Fe3MgO2 in P-1
functional: ML-r2SCAN
cohesive energy of the solid: 4.64 eV per atom

Sr3NpN4 in Pmn21
functional: ML-r2SCAN
maximum spin moment within an atomic sphere: 0.86 μ_B